Approximate values: calculated results with some random noise added.

In the case of a hydrogen–fluorine defect pair (H$_\text{i}$–F$_\text{O}$) in InGaZnO$_4$ (IGZO) (P2/m, ordered mixed crystal), the complex binding energy (Fermi energy at the valence band edge, positive means attraction) from approximate HSE06 is about -0.12 eV.
Approximate HSE06 with spin–orbit coupling predicts the barrier height for holes going from Hg$_{0.1875}$Cd$_{0.8125}$Se to MgS$_{0.3125}$Te$_{0.6875}$ for HgCdSe (Hg content 18.75%)/MgSTe (Te content 68.75%), strained to Hg$_{0.1875}$Cd$_{0.8125}$Se (001) to be about -0.17 eV.
Estimated (1+/0) charge transition level below the CBM for a carbon divacancy (VC–VC) in 4H-silicon carbide (P6$_3$mc) (approximate HSE06): 1.32 eV.
For the migration barrier for 3D diffusion of interstitial manganese (Mn$_\text{i}$) diffusion in Ge (germanium) (Fd-3m, diamond-cubic, 2+ charge state, unpaired electrons: 5), approximate HSE06 yields 0.50 eV.
We report the approximate HSE06 complex binding energy (neutral pair from neutral constituents, positive means attraction) for a gallium–gallium defect pair (GaMg–GaMg) in B1 magnesium oxide as about 1.1 eV.
System: TaNi$_3$ (010)/InSe (0001) (P6$_3$/mmc) (remark: this method failed a lab check: work of separation); functional: approximate r2SCAN+rVV10; ideal work of separation (W$_{sep}$): about 1.72 J m-2.
In approximate HSE06, the metastable (2+/1+) charge transition level below the CBM associated with C on O's site next to a vacancy of O in HfZrO4 (Pc, an ordered alloy) is about 2.34 eV.
Going by approximate r2SCAN+rVV10, the ideal work of separation (W$_{sep}$) for CaGeN$_2$ (110)/cubic C (110) should be 2.9 J m-2.
For the metastable (3+/2+) charge transition level above the VBM of Cl on O's site next to Y on Zr's site in monoclinic ZrO2 (P21/c) (remark: the host may rearrange around Cl_O–Y_Zr(+2)), approximate HSE06 yields 0.24 eV.
Approximate HSE06 predicts the complex binding energy (neutral pair from neutral constituents, positive means attraction) for an yttrium–yttrium defect pair (YZr–YZr) in baddeleyite (zirconia) to be 0.82 eV.
At the approximate HSE06 level, the metastable (5+/4+) charge transition level below the CBM for a tantalum–carbon defect pair (TaHf–CO) in o-hafnium oxide (Pca2$_1$) (remark: the host may rearrange around C_O–Ta_Hf(+5)) is about 2.6 eV.
Going by approximate r2SCAN+rVV10, the unrelaxed separation energy per unit area for the single-layer α-In$_2$Se$_3$ (octahedral In down)/Ti$_3$C$_2$Cl$_2$ interface should be 0.2 J m-2.
System: a sulfur–aluminum defect pair (SO–AlHf) in monoclinic hafnium oxide (P2$_1$/c) (remark: a level of Al_Hf–S_O may be missing); functional: approximate HSE06; metastable (2+/1+) charge transition level below the CBM: 3.5 eV.
For Ag on Zn's site next to Na on Zn's site in zinc-blende ZnS (F-43m), the complex binding energy (neutral pair from neutral constituents, positive means attraction) at the approximate HSE06 level of theory is about 1.1 eV.
For reference, the approximate HSE06 (VASP, unrelaxed) ΔSBH for electrons for the phosphorus impurity occupying silicon site 3 in plane 5, surrounded by 4 Si, at an amorphous Ti$_{0.50}$Si$_{0.50}$ contact on silicon (wide sample 3) is about -0.46 eV.
Question: For substitutional Sb on Ge or Si sites at the Si$_{0.5}$Ge$_{0.5}$/Si(110) interface (impurity sheet density 1.19×10¹⁴ cm⁻²) (remark: the alloy is an ordered stand-in), what is the dopant energy at the interface relative to that in bulk Si$_{0.5}$Ge$_{0.5}$ in approximate HSE06? Answer: -0.02 eV.
Result for Hf on Ge's site next to a vacancy of Ge in alpha-quartz GeO2 (P3121) (remark: Hf_Ge–v_Ge(-4) may not be converged), approximate r2SCAN level, metastable (3-/4-) charge transition level above the VBM: about 3.64 eV.
